The hydrogen interstitial in Ba<sub>2</sub>ZnWO<sub>6</sub> (barium zinc tungsten oxide) (P4<sub>3</sub>, No. 78) was studied in ML-r2SCAN with HSE06 band edges (remark: further charges may be stable), where its (+/0) CTL above the VBM equals 3.67 eV.
intermetallic SrTh<sub>31</sub> (Pm-3m, No. 221) was studied in ML-r2SCAN meta-GGA, where its E<sub>form</sub> equals 0.05 eV atom⁻¹.
intermetallic V<sub>12</sub>WRe<sub>3</sub> (111) (Pm-3m, No. 221) was studied in ML-r2SCAN meta-GGA, where its specific surface energy equals 3.27 J/m^2.
Within ML-r2SCAN+rVV10 with HSE06 band edges, AgAlS<sub>2</sub>(101)/Ge(110), fit 2 is found to have a barrier height for holes going from AgAlS<sub>2</sub> to Ge of -1.80 eV.
The magnesium self-interstitial in MgGa<sub>2</sub>SnN<sub>4</sub> (magnesium gallium tin nitride) (I-42m, No. 121) (under the most favorable growth conditions for the defect) was studied in ML-r2SCAN with HSE06 band edges (remark: further charges may be stable), where its formation energy with the Fermi level at midgap equals 2.49 eV.
Within ML-r2SCAN+rVV10, Ni(001) on BaO(110) (rock salt structure) (remark: this method failed a lab check) is found to have an interfacial cleavage energy of 1.55 J/m^2.
Within ML-r2SCAN+rVV10 with HSE06 band edges, ZnTiO<sub>3</sub>(10−14) with a CuPd(110) overlayer is found to have an n-SBH of 1.66 eV.
Within ML-r2SCAN with HSE06 band edges, Sb vacancy in ZnSiSbP (I212121) (remark: further charges may be stable) is found to have a (+/0) CTL above the VBM of 0.30 eV.
RuO<sub>2</sub>(110) grown on Mg<sub>2</sub>Sn(111) was studied in ML-r2SCAN+rVV10 (remark: this method failed a lab check), where its work of separation (WoS) equals 2.16 J/m^2.
Within ML-r2SCAN with HSE06's shift, non-crystalline Al<sub>2</sub>O<sub>3</sub>-HfO<sub>2</sub>-SiO<sub>2</sub>-Sc<sub>2</sub>O<sub>3</sub> (molar ratio 38.1:36:20.1:5.8) (remark: a learned potential made the glass; this method failed a lab check) is found to have an estimated E<sub>Tauc</sub> of 5.95 eV.
Within ML-r2SCAN meta-GGA, amorphous Fe47Co44B9 (remark: a learned potential made the glass; the modulus is about 15% above a fully relaxed glass's) is found to have a Young's modulus of 160 GPa.
A gadolinium dopant on a chromium site in FrCr<sub>5</sub>S<sub>8</sub> (francium chromium sulfide) (C2/m, No. 12) was studied in ML-HSE06 hybrid DFT (remark: further charges may be stable; 4f levels left out), where its (+/0) CTL above the VBM equals 0.01 eV.
LiTlCo<sub>2</sub>F<sub>8</sub> (lithium thallium cobalt fluoride) (Cmmm, No. 65) was studied in ML-HSE06 hybrid DFT, where its optical dielectric constant equals 2.50.
an Au<sub>2</sub>Pb/InAlP<sub>2</sub>(001) stack was studied in ML-r2SCAN with HSE06 band edges (remark: this method failed a lab check), where its n-SBH equals 1.35 eV.
monolayer GeS on Fe(110) was studied in ML-r2SCAN+rVV10, where its rigid work of separation equals 3.27 J/m^2.
Within ML-r2SCAN meta-GGA, SbO<sub>5</sub>P (P4/n, No. 85) is found to have an isotope-pure κ<sub>ph</sub> at T = 300 K, averaged over directions (BTE, r2SCAN) of 10.6 W/m·K.